According to ML-HSE06, Rb6Si10O23 in No. 189 has an estimated band gap of 6.0 eV.
According to ML-r²SCAN+rVV10, C6O3N6 in No. 176 has a ΔE_f of 0.0 eV atom⁻¹.
At the ML-r2SCAN level, Y2Fe16Ga in No. 160 shows a ΔE_f of 0.0 eV atom⁻¹.
At the ML-r2SCAN level, amorphous Ge0.89Y0.11O1.803N0.095 (remark: a learned potential made the glass) shows a per-atom formation energy of -2.2 eV atom⁻¹.
At the ML-r2SCAN level, SrLaGe4 in No. 119 shows a room-temperature resistivity of 49 μΩ·cm.
At the ML-r²SCAN+rVV10 level, Ho(C2O4)F·4H2O in No. 15 shows a conduction-band effective mass of 6 m_e.
According to ML-r2SCAN, InRh6Pt in No. 12 has a ΔE_f of -0.1 eV atom⁻¹.
At the ML-r²SCAN+rVV10 with HSE06 band edges level, a cubic CdS(110)/cubic ZnO(110) junction, fit 2 shows a hole barrier from CdS into ZnO of 0.5 eV.
According to ML-HSE06, a Mg substitutional on Ti (Mg_Ti) in HfTiO4 (hafnium titanate) in No. 88 (remark: further charges may be stable) has an E(+1/0) - E_VBM of 0.8 eV.
According to ML-r2SCAN, BaTa4Tl4ZnO14 in No. 2 has a m_h* of 1.2 m_e.
At the ML-r²SCAN+rVV10 level, Ca3LaAsTe2S in No. 146 shows a bulk elastic modulus of 50 GPa.
According to ML-PBE0, CaGdTiNbO7 in No. 74 has a high-frequency dielectric constant ε_∞ of 4.8.